A fitted model's guesses for known or invented materials (not first-principles results).

La3NdZr3O12 (space group C2/c), at 300 K by ML-r2SCAN -> frequency at which the normalised accumulated lattice thermal conductivity reaches 90% 201 cm^-1
CuPtCl6 (space group #9), at 300 K by ML-r2SCAN -> frequency at which the normalised accumulated lattice thermal conductivity reaches 90% 73.8 cm^-1
SrAsO3 (space group P21/c), at 300 K by ML-r2SCAN -> frequency at which the normalised accumulated lattice thermal conductivity reaches 90% 121 cm^-1
BTiS3 (space group #4), at 300 K by ML-r2SCAN+U -> frequency at which the normalised accumulated lattice thermal conductivity reaches 90% 136 cm^-1
Mg2ZrF8 (space group #12), at 300 K by ML-r2SCAN -> frequency at which the normalised accumulated lattice thermal conductivity reaches 90% 249 cm^-1
Ti5In3Ag5Ru2S20 (space group Cmc21), at 300 K by ML-r2SCAN -> frequency at which the normalised accumulated lattice thermal conductivity reaches 90% 120 cm^-1
Ba6PtSi5O18 (space group #156), at 300 K by ML-r2SCAN -> frequency at which the normalised accumulated lattice thermal conductivity reaches 90% 210 cm^-1
Ni3CaO4 (space group #18), at 300 K by ML-r2SCAN -> frequency at which the normalised accumulated lattice thermal conductivity reaches 90% 194 cm^-1
Cs3BiS3 (space group #198), at 300 K by ML-r2SCAN+rVV10 -> frequency at which the normalised accumulated lattice thermal conductivity reaches 90% 45.8 cm^-1
Na3PO(CO3)(O2)2 (space group #6), at 300 K by ML-r2SCAN -> frequency at which the normalised accumulated lattice thermal conductivity reaches 90% 160 cm^-1
SrAl2S4 (space group #4), at 300 K by ML-r2SCAN -> frequency at which the normalised accumulated lattice thermal conductivity reaches 90% 244 cm^-1
V4Co9Tc3Sb6O34 (space group #38), at 300 K by ML-r2SCAN+U -> frequency at which the normalised accumulated lattice thermal conductivity reaches 90% 147 cm^-1
Ca6BiFe(BO3)6 (space group #1), at 300 K by ML-r2SCAN+U -> frequency at which the normalised accumulated lattice thermal conductivity reaches 90% 229 cm^-1
CaGaB3O7 (space group #67), at 300 K by ML-r2SCAN -> frequency at which the normalised accumulated lattice thermal conductivity reaches 90% 480 cm^-1
Bi2MoO6 (space group #162), at 300 K by ML-r2SCAN -> frequency at which the normalised accumulated lattice thermal conductivity reaches 90% 307 cm^-1
Rb2Ti(IO3)6 (space group #148), at 300 K by ML-r2SCAN -> frequency at which the normalised accumulated lattice thermal conductivity reaches 90% 198 cm^-1
TlBiS2 (space group #166), at 300 K by ML-r2SCAN -> frequency at which the normalised accumulated lattice thermal conductivity reaches 90% 144 cm^-1
SrMgMnTe3 (space group Cmcm), at 300 K by ML-r2SCAN+rVV10 -> frequency at which the normalised accumulated lattice thermal conductivity reaches 90% 100 cm^-1
Ca4Ta2O9 (space group #165), at 300 K by ML-r2SCAN -> frequency at which the normalised accumulated lattice thermal conductivity reaches 90% 149 cm^-1
Ce3BeCrS7 (space group #173), at 300 K by ML-r2SCAN -> frequency at which the normalised accumulated lattice thermal conductivity reaches 90% 119 cm^-1
UAc2O6 (space group #15), at 300 K by ML-r2SCAN+rVV10 -> frequency at which the normalised accumulated lattice thermal conductivity reaches 90% 217 cm^-1
Ba2Se3 (space group #2), at 300 K by ML-r2SCAN+rVV10 -> frequency at which the normalised accumulated lattice thermal conductivity reaches 90% 88 cm^-1
YCu3GeSe4S (space group #148), at 300 K by ML-r2SCAN -> frequency at which the normalised accumulated lattice thermal conductivity reaches 90% 75 cm^-1
Cs2MoS4 (space group #62), at 300 K by ML-r2SCAN+rVV10 -> frequency at which the normalised accumulated lattice thermal conductivity reaches 90% 62.2 cm^-1